Values estimated by a neural network for real and hypothetical materials (not first-principles results).

Task: estimate the ML-DFT-r2SCAN result for hexagonal C2GeSSc4 in P-6m2, hexagonal.
Answer: reflectance (633 nm) 47 %

Q: What does ML-r2SCAN+rVV10 give for orthorhombic Ag4As4La3 in Immm, orthorhombic?
A: The reflectance (633 nm) is 43 %.